Surrogate-model predictions

Q: What does ML-predicted DFT (r2SCAN) give for interstitial palladium diffusion in HfO2 (P2_1/c, no. 14) (monoclinic, q=+2)?
A: The migration barrier is 3.71 eV.

Task: estimate the ML-hybrid DFT (HSE06) result for tin at the aluminum position neighboring tin at the aluminum position (SnAl–SnAl) in sapphire (Al2O3) (remark: shallow levels aren't counted).
Answer: transition level above valence band (0/-2) 6.24 eV

Task: estimate the ML-estimated hybrid DFT (HSE06) result for zinc at the germanium position neighboring barium at the germanium position (ZnGe–BaGe) in α-quartz GeO2 (P3_121, no. 152).
Answer: binding energy (positive if they attract) (Ba_Ge(+2) + Zn_Ge(0) → Ba_Ge–Zn_Ge(+2)) 2.55 eV

Task: estimate the ML-predicted hybrid DFT (HSE06) result for the chromium interstitial neighboring sulfur at the oxygen position (Cr_i–S_O) in α-quartz O2Si (P3_221, no. 154) (remark: shallow levels aren't counted).
Answer: transition level above valence band (0/-1) 7.11 eV

Task: estimate the surrogate hybrid DFT (HSE06) result for the sodium interstitial neighboring a substitutional sulfur dopant (Na_i–S_Si) in c-Si.
Answer: binding energy (positive if they attract) (Fermi level at mid-gap) 0.35 eV

Q: What does surrogate hybrid DFT (HSE06) give for phosphorus at the oxygen position neighboring calcium at the zirconium position (PO–CaZr) in monoclinic O2Zr (P2_1/c, no. 14) (remark: shallow levels aren't counted)?
A: The transition level above valence band (+5/+3) is 1.59 eV.

Task: estimate the ML-hybrid DFT (HSE06) result for niobium at the germanium position neighboring silver at the germanium position (NbGe–AgGe) in zinc-blende GeSi (atomically ordered alloy).
Answer: binding energy (positive if they attract) (Fermi level at the valence band's top) 0.34 eV

Q: What does ML-predicted hybrid DFT (HSE06) give for the carbon interstitial neighboring germanium at the silicon position (C_i–Ge_Si) in β-N4Si3?
A: The binding energy (positive if they attract) (Ge_Si(-2) + C_i(-2) → Ge_Si–C_i(-4)) is -1.26 eV.

Q: What does surrogate hybrid DFT (HSE06) give for chlorine at the carbon position neighboring chlorine at the carbon position (ClC–ClC) in 4H-CSi (P6_3mc, no. 186) (remark: shallow levels aren't counted)?
A: The transition level above valence band (+1/0) is 2.39 eV.

Q: What does ML-hybrid DFT (HSE06) give for tungsten at the indium position neighboring bromine at the oxygen position (WIn–BrO) in GaInO4Zn (P2/m, no. 10) (atomically ordered alloy) (remark: shallow levels aren't counted)?
A: The transition level above valence band (+2/+1) is 2.97 eV.

Q: What does ML-estimated hybrid DFT (HSE06) give for As on N's site next to Ge on Al's site in wurtzite AlN (P63mc)?
A: The binding energy (positive if they attract) (between neutral defects) is 0.91 eV.

Task: estimate the ML-predicted hybrid DFT (HSE06) result for rhenium at the zirconium position neighboring calcium at the zirconium position (ReZr–CaZr) in HfO4Zr (Pc, no. 7) (atomically ordered alloy) (remark: shallow levels aren't counted).
Answer: transition level above valence band (-2/-3) 4.86 eV